Calculated results with some random noise added

approximate HSE06 predicts that a N atom at an interstitial site beside Ta at a Hf site in monoclinic HfO2 (remark: Ta_Hf–N_i(-2) can rearrange into a lower defect; Ta_Hf–N_i can rearrange into a lower defect) has a location of ε(0/-2) above the valence band edge of 3 eV.